Compound, Space group, Theory, Electronic permittivity
Tl2HgSnS4, I-42m, ML-HSE06, 7.36